Machine-learning estimates, not calculations

Q: What does estimated r2SCAN give for the Ga interstitial carrying total charge +1 in WSe2 (P63/mmc) (bulk 2H)?
A: The migration barrier is 1.32 eV.

Q: What does ML-estimated HSE06 give for the N interstitial paired with Ca on the Ga sublattice at nearest-neighbour distance in wurtzite GaN?
A: The binding energy (Fermi level at the conduction band's bottom) is -0.18 eV.

Q: What does ML-estimated HSE06 give for a nearest-neighbor pair of a Li_i interstitial and Mn on the Hf site in monoclinic HfO2 (P21/c)?
A: The binding energy (positive if they attract) (Mn_Hf(+2) + Li_i(+1) → Mn_Hf–Li_i(+3)) is -0.07 eV.

Task: estimate the ML-predicted HSE06 result for the Al-on-C substitution and Mn at an interstitial site side by side in diamond (remark: shallow levels aren't counted).
Answer: ε(0/-1) above the valence band maximum 4.99 eV

Q: What does ML-estimated HSE06 give for an extra Na atom between lattice sites immediately neighbouring a single Be atom replacing La in hexagonal La2O3?
A: The fixed-charge binding energy (q = +2) is 0.63 eV.

Q: What does surrogate HSE06 give for the first-neighbour pair formed by W occupying one Ti site and the B_Ti substitutional defect in anatase TiO2 (I41/amd) (remark: shallow levels aren't counted)?
A: The ε(+3/+2) above the valence band maximum is 0.53 eV.

Task: estimate the estimated HSE06 result for Mo at an In site paired with W on the In site in bixbyite In2O3 (remark: shallow levels aren't counted).
Answer: transition level above valence band (+6/+5) 0.87 eV

Task: estimate the surrogate HSE06 result for Zn at a Si site paired with a Li_i interstitial in α-quartz SiO2.
Answer: Fermi-level-dependent binding energy at mid-gap 2.82 eV